Values estimated by a neural network for materials that may not exist (not calculations):

1. tetragonal ZnHgS2 (zinc mercury sulfide) [#115]: ML-r2SCAN+rVV10 average phonon wavenumber 179 cm-1
2. rhombohedral Ra2MnPtO6 (radium manganese platinum oxide) [#148]: ML-r2SCAN+U average phonon wavenumber 298 cm-1
3. monoclinic MnHgAs4O12 [#15]: ML-r2SCAN+U average phonon wavenumber 399 cm-1
4. orthorhombic YSc3I12 (yttrium scandium iodide) [#38]: ML-r2SCAN+rVV10 average phonon wavenumber 100 cm-1
5. monoclinic CuCdPdF6 (copper cadmium palladium fluoride) [#15]: ML-r2SCAN+U average phonon wavenumber 247 cm-1
6. tetragonal Ba4CaO5 (barium calcium oxide) [#87]: ML-r²SCAN average phonon wavenumber 178 cm-1
7. orthorhombic Y3Ga2Ge3 (yttrium gallium germanide) [#63]: ML-r²SCAN average phonon wavenumber 142 cm-1
8. AgNb3Se6 [Cmc21]: ML-r²SCAN average phonon wavenumber 161 cm-1
9. Sr2LaSc27Ge6 [P6/mmm]: ML-r²SCAN average phonon wavenumber 158 cm-1
10. tetragonal Ir-Ga compound Ir2Ga [#140]: ML-r²SCAN average phonon wavenumber 146 cm-1
11. monoclinic Sr3Mg2P4 (strontium magnesium phosphide) [#12]: ML-r2SCAN+rVV10 average phonon wavenumber 196 cm-1
12. Cs2NpAuCl5F8 [P-1]: ML-r2SCAN+rVV10 average phonon wavenumber 203 cm-1
13. HgGaAlS4 [I-4]: ML-r²SCAN average phonon wavenumber 230 cm-1
14. orthorhombic YAsS3 [#62]: ML-r2SCAN+rVV10 average phonon wavenumber 196 cm-1
15. triclinic Cu2CrTi4ScS6O7 [#2]: ML-r2SCAN+U average phonon wavenumber 304 cm-1
16. cubic Ga8In12Sb15P5 [#215]: ML-r2SCAN+rVV10 average phonon wavenumber 148 cm-1
17. cubic BaZrF6 (barium zirconium fluoride) [#225]: ML-r²SCAN average phonon wavenumber 223 cm-1
18. Ba(OH)Cl [Pnma]: ML-r²SCAN average phonon wavenumber 537 cm-1
19. rhombohedral CsZnB3H12 [#146]: ML-r²SCAN average phonon wavenumber 1029 cm-1
20. hexagonal Mo3WO2S6 [#187]: ML-r2SCAN+rVV10 average phonon wavenumber 318 cm-1
21. rhombohedral Bi4CdP4Se [#160]: ML-r2SCAN+rVV10 average phonon wavenumber 147 cm-1
22. rhombohedral MgRh2RuO6 (magnesium rhodium ruthenium oxide) [#146]: ML-r²SCAN average phonon wavenumber 391 cm-1
23. rhombohedral Al7Se10 (aluminum selenide) [#155]: ML-r2SCAN+rVV10 average phonon wavenumber 211 cm-1
24. MgSnF6 [R-3]: ML-r²SCAN average phonon wavenumber 304 cm-1
25. hexagonal As2CS [#194]: ML-r²SCAN average phonon wavenumber 290 cm-1
26. KGd3O2NI3 [C2/m]: ML-r²SCAN average phonon wavenumber 191 cm-1
27. hexagonal MnGeTeO6 [#182]: ML-r2SCAN+U average phonon wavenumber 404 cm-1
28. rhombohedral KPF6 [#148]: ML-r²SCAN average phonon wavenumber 378 cm-1
29. hexagonal Cu2CaO4 (copper calcium oxide) [#187]: ML-r²SCAN average phonon wavenumber 358 cm-1
30. monoclinic PbBa2Si3O10 [#4]: ML-r²SCAN average phonon wavenumber 421 cm-1
31. Al17Cu8Ag9Ge2S35 [Imma]: ML-r²SCAN average phonon wavenumber 229 cm-1
32. Sr8MgZnC8N16F4 [P1]: ML-r²SCAN average phonon wavenumber 481 cm-1